Estimated by a model fitted to DFT

Task: estimate the estimated HSE06 result for gallium on the germanium site paired with an oxygen interstitial in diamond-cubic Ge in Fd-3m.
Answer: binding energy for E_F pinned at the conduction band's bottom 0.12 eV

Q: What does ML-estimated HSE06 give for the Be_Sc-Fe_Sc pair in cubic Sc2O3?
A: The energy gain upon Be_Sc(-1) + Fe_Sc(0) → Be_Sc–Fe_Sc(-1) is 0.23 eV.

Q: What does ML-predicted HSE06 give for a complex of substitutional Cl on the As site and Sn substituting for In at nearest-neighbour separation in CuAu-type InGaAs2 (an ordered alloy)?
A: The binding energy for Cl_As(+2) + Sn_In(+1) → Cl_As–Sn_In(+3) is -0.78 eV.

Task: estimate the ML-estimated HSE06 result for a complex of Ti in place of one Y atom and a Ti_Y substitution in bixbyite Y2O3 (remark: shallow levels aren't counted).
Answer: +2/+1 level below the conduction band minimum 2.05 eV